Machine-learning estimates, not calculations

Formula	Space group	System	Theory	Remark	Result
4H-SiC	-	B on C's site next to Zn on Si's site	estimated HSE06	shallow levels aren't counted	-2/-3 thermodynamic level (from VBM) 2.82 eV
α-Al2O3	R-3c	nearest-neighbour pair of the K_i defect and substitutional Ti on the Al site	surrogate HSE06	shallow levels aren't counted	position of the 0/-2 level above the VBM 7.91 eV
wurtzite BeO	-	Sc on Be's site next to interstitial H	estimated HSE06	shallow levels aren't counted	ε(0/-2) referenced to the valence band edge 8.68 eV
MgO	Fm-3m	Ga_Mg-Te_O pair	ML-estimated HSE06	shallow levels aren't counted	position of the +5/+3 level above the VBM 0.11 eV
monoclinic HfO2	P21/c	single La atom replacing Hf as a nearest neighbour of the N_i defect	estimated HSE06	shallow levels aren't counted	transition level for 0/-1 relative to the VBM 2.84 eV
rutile SnO2	-	C on O's site next to Nb on Sn's site	ML-estimated HSE06	shallow levels aren't counted	0/-1 level relative to the VBM 2.84 eV
m-ZrO2	-	nearest-neighbour configuration of an empty O lattice site and an empty O lattice site	surrogate HSE06	shallow levels aren't counted	transition level above valence band (0/-1) 4.79 eV
cubic Sc2O3	-	first-neighbour pair formed by a single S atom replacing O and the Zr_Sc substitutional defect	surrogate HSE06	shallow levels aren't counted	ε(+1/0) − E_V 4.93 eV
Hf0.5Zr0.5O2 in hafnia's polar orthorhombic form, with Hf and Zr in alternate (001) planes	-	Ta on the Zr sublattice and Ge occupying one Hf site on neighbouring sites	ML-HSE06	shallow levels aren't counted	thermodynamic -2/-3 level above the valence band 5.33 eV
wurtzite GaN	-	complex of a C atom occupying a Ga site and Ti replacing a Ga atom	ML-estimated HSE06	shallow levels aren't counted	transition level above valence band (+2/+1) 2.43 eV
litharge-type SnO	-	N on O's site next to Te on O's site	ML-predicted HSE06	shallow levels aren't counted	transition level above valence band (+1/0) 0.17 eV
bulk 2H-MoS2	-	Cu_Mo-In_Mo complex	ML-estimated HSE06	shallow levels aren't counted	energy of the 0/-1 transition above the valence band top 0.07 eV
2H-WS2	P63/mmc	nearest-neighbour configuration of the Mo_W substitutional defect and a single Be atom replacing W	ML-estimated HSE06	shallow levels aren't counted	position of the -1/-2 level above the VBM 0.66 eV
β-Ga2O3	-	Be_Ga substitution next to substitutional yttrium on the gallium sublattice	ML-predicted HSE06	shallow levels aren't counted	0/-1 level relative to the VBM 1.24 eV
zinc-blende ZnTe	-	extra C atom between lattice sites next to Ca on the Zn sublattice	estimated HSE06	shallow levels aren't counted	+1/0 level relative to the VBM 0.35 eV
A-La2O3	-	one Cu atom in an interstitial position immediately neighbouring the Si-on-La substitution	ML-predicted HSE06	shallow levels aren't counted	+2/0 level, VBM-referenced 4.18 eV
w-AlN	-	nearest-neighbour configuration of Sb at a site normally held by Al and the Ge_Al substitutional defect	ML-estimated HSE06	shallow levels aren't counted	transition level for -1/-2 relative to the VBM 5.55 eV
silicon	-	complex of an extra, interstitial Cl atom and a Mn atom at an interstitial site	surrogate HSE06	shallow levels aren't counted	+2/+1 thermodynamic level (from VBM) 0.51 eV
zinc-blende GaAs	F-43m	B_Ga-Ba_Ga pair	surrogate HSE06	shallow levels aren't counted	E(0/-1) − E_VBM 0.45 eV
cubic Y2O3	-	beryllium on the yttrium site next to an extra, interstitial hydrogen atom	ML-estimated HSE06	shallow levels aren't counted	ε(+2/+1) above the valence band maximum 0.84 eV
diamond-cubic Ge	Fd-3m	N on the Ge site next to a Ni_i interstitial	estimated HSE06	shallow levels aren't counted	transition level above valence band (+1/-1) 0.15 eV
CaF2	Fm-3m	Si on Ca's site next to interstitial O	ML-predicted HSE06	shallow levels aren't counted	-2/-4 level, VBM-referenced 9.29 eV
quartz-type GeO2	-	Ag in place of one Ge atom paired with Ti in place of one Ge atom	estimated HSE06	shallow levels aren't counted	thermodynamic charge transition level (-1/-2) from the valence band 3.13 eV
C	Fd-3m	Cl on C's site next to interstitial F	estimated HSE06	shallow levels aren't counted	ε(+2/+1) − E_V 1.75 eV
α-quartz SiO2	-	P-on-Si substitution paired with the Ca-on-Si substitution at nearest-neighbour distance	ML-HSE06	shallow levels aren't counted	transition level above valence band (0/-1) 2.32 eV
zinc-blende SiGe	-	nearest-neighbour pair of interstitial F and the Al_Si substitutional defect, an ordered alloy	ML-HSE06	shallow levels aren't counted	transition level above valence band (0/-2) 0.78 eV
zinc-blende AlAs	F-43m	first-neighbour pair formed by the Sn_Al substitutional defect and S on the As sublattice	ML-predicted HSE06	shallow levels aren't counted	location of ε(+2/+1) above the valence band edge 1.53 eV
β-Si3N4	P63/m	single Ge atom replacing Si and the Y_Si substitutional defect side by side	surrogate HSE06	shallow levels aren't counted	location of ε(+1/0) above the valence band edge 0.23 eV
rutile TiO2	P42/mnm	Br on O's site next to interstitial vanadium (V, which isn't a vacancy)	surrogate DFT-HSE06	shallow levels aren't counted	(6+/4+) charge transition level above the VBM 0.32 eV
ZB InP	-	C atom occupying a P site next to a Co_i interstitial	ML-HSE06	shallow levels aren't counted	+1/0 charge-state transition energy above the VBM 0.67 eV
cubic BAs	-	F on As's site next to Zn on B's site	estimated HSE06	shallow levels aren't counted	thermodynamic +1/0 level above the valence band 0.83 eV